# Surrogate-model predictions (not simulated directly)

crystal; space group; system; functional; remark; result
Ga2Al2B2O9; Cm; Be on B's site; ML-r2SCAN with HSE06 band edges; further charges may be stable; (0/−1) CTL below the CBM 4.66 eV
cubic Pd5As5B2; F-43m; -; ML-DFT (r2SCAN); -; vib. free energy (50 K) 38.4 meV/atom
C7H14ClTa10O6Sm; P-1; -; ML-r2SCAN+rVV10; -; C66 46.1 GPa
half-Heusler GdNiSb; -; -; ML-DFT (r2SCAN); -; C12 46 GPa